At the ML-r2SCAN+rVV10 with HSE06 band edges level, cubic CuI(110) on Gd3BiO3(20-1) (remark: 4f levels left out) shows a VBM of CuI relative to Gd3BiO3 of -1.9 eV.
At the ML-GW (G0W0 from HSE06) level, Ag2CdSnTe3S (space group P21) shows a predicted VBM–CBM gap of 1.1 eV.
According to ML-r2SCAN+rVV10, C16H24Bi6O10 (space group P-1) has a hole eff. mass of 2.3 m0.
At the ML-r2SCAN+U level, Sc2AlO (space group P63/mmc) shows a bulk modulus of 110 GPa.
According to ML-r2SCAN with HSE06's shift, amorphous Nb0.83Zr0.17O2.42 (remark: a learned potential made the glass; this method failed a lab check) has a predicted band gap energy by the Tauc method of 4.2 eV.
According to ML-DFT (r2SCAN), amorphous Hf35La30Al23Nb12 oxide (remark: a learned potential made the glass) has a low-frequency dielectric constant of 19.
At the ML-r2SCAN+rVV10 level, the (110) surface of Y6GaTe3Se2 (space group C2/m) shows a WF of 3.1 eV.
At the ML-DFT (r2SCAN) level, Au in Ru at 600 K shows a grain-boundary segregation free energy ΔG_seg of -0.7 eV.
At the ML-DFT (r2SCAN) level, amorphous Al0.41B0.31Si0.28O1.64 (remark: a learned potential made the glass) shows a low-frequency dielectric constant of 5.1.
According to ML-DFT (r2SCAN), TiS on top of Ga2AsP(110) has an energy per unit interface area of 0.9 J m⁻².
According to ML-r2SCAN with HSE06's shift, amorphous Ti0.66W0.21Ge0.13O2.21 (remark: a learned potential made the glass; this method failed a lab check) has a predicted band gap energy by the Tauc method of 4.0 eV.
At the ML-r2SCAN+rVV10 with HSE06 band edges level, Fm-3m BaO(100) on F-43m ZnTe(100) shows a VBM of BaO relative to ZnTe of -1.6 eV.
At the ML-HSE06+SOC level, the InGaSb (In fraction 0.1875)/InAs interface on a (001) Al0.5625Ga0.4375Sb substrate (remark: this method failed a lab check) shows a CBM of InAs relative to In0.1875Ga0.8125Sb of -0.8 eV.
According to ML-r2SCAN+rVV10, the In(001)/monolayer SnS2 contact has an ideal work of separation (unrelaxed) of 0.9 J m⁻².
At the ML-r2SCAN+U level, Cs2KMo3F12 (space group R-3m) shows a G-modulus of 16 GPa.
According to ML-DFT-PBEsol, half-Heusler BiRhHf(100) surface has a surface formation energy of 1.6 J m⁻².
According to ML-r2SCAN+rVV10, amorphous Zn52Ge29Ga10Si9 oxide (remark: a learned potential made the glass) has a per-atom formation energy of -1.8 eV atom⁻¹.
At the ML-DFT (r2SCAN) level, GaMo4 (space group R-3m) shows a plasma energy of 5.1 eV.
At the ML-r2SCAN+rVV10 level, a stack of two VRhS4 monolayers (remark: this method failed a lab check) shows an interlayer separation energy of 0.37 J m⁻².
At the ML-r2SCAN+rVV10 with HSE06 band edges level, NaBr(110) on WS2(0001) shows a VBM of NaBr relative to WS2 of -1.4 eV.
At the ML-hybrid DFT (HSE06) level, Na3LaPr2Cr6O24 (space group P-3m1) (remark: 4f levels left out) shows a predicted VBM–CBM gap of 4.0 eV.
At the ML-hybrid DFT (HSE06) level, amorphous As0.38Se0.17S0.45 (remark: a learned potential made the glass) shows a predicted bandgap without tail states of 2.5 eV.
According to ML-DFT (r2SCAN), YGa2 on top of InGaP2(110) has an energy per unit interface area of 0.2 J m⁻².
At the ML-DFT (r2SCAN) level, amorphous Si81Sc19 oxide (remark: a learned potential made the glass) shows a ΔE_form of -3.0 eV atom⁻¹.
According to ML-r2SCAN+rVV10 with HSE06 band edges, CaO(100) covered by RuAl(110) (remark: this method failed a lab check) has an n-SBH of 2.4 eV.
At the ML-DFT (r2SCAN) level, InP2O2N3 (space group C2/m) shows an electron effective mass m* of 0.6 m0.
At the ML-DFT (r2SCAN) level, Co3Ni4H3 (space group R-3m) shows a predicted VBM–CBM gap of 0.0 eV.
According to ML-DFT (r2SCAN), Cs4NpSc2Ti8O24 (space group Pm) (remark: without LO-TO splitting) has a top zone-centre optical mode of 888 cm⁻¹.
At the ML-r2SCAN+rVV10 with HSE06 band edges level, Cu2CdGeTe4(001) on BiOBr(001) shows a VBM of Cu2CdGeTe4 relative to BiOBr of 3.1 eV.
At the ML-r2SCAN with HSE06 band edges level, WGe2 on top of c-BN(001) (remark: this method failed a lab check) shows an n-SBH of 3.1 eV.
According to an ML model of a dielectric-dependent hybrid+SOC, the BiAl0.75Ga0.25O3/CaHfO3 interface on a (001) GdScO3 substrate (remark: this method failed a lab check) has a CBM of CaHfO3 relative to BiAl0.75Ga0.25O3 of 2.7 eV.
At the ML-r2SCAN+rVV10 level, amorphous Ta38H20Hf42 at 2.136 g/cm³ (remark: a learned potential made the glass) shows an E-modulus of 118 GPa.